Ta$_5$B$_6$/O-terminated diamond(001)
functional: ML-r2SCAN with HSE06 band edges
remark: this method failed a lab check
electron barrier: 3.69 eV

Pt7Cu on β-Ga2O3(010)
functional: ML-r2SCAN with HSE06 band edges
remark: this method failed a lab check
electron barrier: 1.33 eV